Properties predicted by machine learning for real and hypothetical materials (not first-principles results).

Formula & Symmetry & System & Functional & Remark & Formation energy in the -1 charge state with the Fermi level at the valence band maximum [eV] \\
\hline
AgInSiTe$_4$ & I$\bar{4}$, No. 82 & H$_\text{i}$, in the growth that favours it most & ML-r2SCAN+rVV10 with HSE06 band edges & further charges may be stable & 2.5 \\